Surrogate-model predictions

We ran ML-estimated r2SCAN+rVV10 on P-62m TaN(10-10) on Pbcn MgNb2O6(100) (remark: this method failed a lab check: work of separation) and found that its ideal work of separation (W_sep) is 2.79 J/m^2.
When Pnna GeAsSe(001) on Pna21 MgSiN2(010) is calculated with ML-estimated r2SCAN+rVV10, the ideal work of separation (W_sep) is 0.52 J/m^2.
When the I4_1md niobium arsenide (101)/P4/nmm TaMoN(001) interface is calculated with ML-estimated r2SCAN+rVV10, the ideal work of separation (W_sep) is 1.48 J/m^2.
When the Pm-3m TiTc(100)/Fm-3m thorium monophosphide (100) interface is calculated with ML-estimated r2SCAN+rVV10, the ideal work of separation (W_sep) is 3.3 J/m^2.